Approximate values: calculated results with some random noise added.

Our approximate DFT-HSE06 estimate of the metastable donor level (0/+1) below Ec for the In_Zn-H_i complex in wurtzite zinc monoxide (No. 186) is 0.50 eV.
This section concerns the H_i-H_i complex in wurtzite aluminium nitride (No. 186), whose metastable acceptor level (-1/0) below Ec in approximate DFT-HSE06 is -0.26 eV.
What does approximate DFT-HSE06 give for the metastable triple acceptor level (-3/-2) below Ec of the Sr_Hf-Cu_i complex in baddeleyite-type hafnium dioxide (remark: the host may rearrange around Sr_Hf–Cu_i(-3))? 0.79 eV.
Going by approximate DFT-HSE06, the metastable double donor level (+1/+2) below Ec for B on Mg's site next to B on Mg's site in MgO (Fm-3m) should be about 1.99 eV.
Estimated metastable double donor level (+1/+2) below Ec for the C_N-Ca_Al complex in wurtzite aluminium nitride (approximate DFT-HSE06): 4.6 eV.
